Estimates, from a fitted model

# ML-estimated electron affinity [electron volts]; ML-estimated thermal conductivity [W/(m K)]; ML-estimated enthalpy of formation from the elements [eV per atom]; ML-estimated Debye temperature θ_D [kelvins]
K0.8Cs0.2Cl | 0.37 2.4 -2.27 200
AlHgSbSe | 4.24 1.7 -0.37 200
Zn1.59Ge0.41N2 | 3.96 15 -0.20 530
B2Se3 | 3.48 9 -0.23 200
NbAuCl8 | 5.77 1.2 -0.94 140
ZrBr4 | 3.87 0.9 -1.58 130
LiGeGaSe4 (I-4, No. 82) | 4.32 2.1 -0.74 230
SbF5 | 5.25 2.6 -2.26 230